Estimates from a network trained on simulations for real and hypothetical materials.

Task: estimate the ML-r²SCAN result for TiCuNi3Te2Br6 (space group P1).
Answer: predicted electronic band gap 0.19 eV

Task: estimate the ML model of a dielectric-dependent hybrid + spin-orbit coupling result for the β-Ga2O3/β-(AlxGa1−x)2O3 (x = 0.75) interface on β-Al0.75Ga1.25O3(−201) (remark: this method failed a lab check).
Answer: ΔEv (β-Ga2O3 relative to β-Al1.5Ga0.5O3) 0.41 eV

Q: What does ML-r²SCAN+rVV10 give for HfGeS3 (space group Pnma)?
A: The mean κ_lat at 300 K with no phonon–isotope scattering (r2SCAN phonon BTE) is 3.7 W/(m·K).

Q: What does ML-r²SCAN give for glassy bismuth lanthanum oxynitride (Bi0.56La0.44O1.054N0.297) (remark: a learned potential made the glass)?
A: The total dielectric constant (electronic + ionic) is 24.6.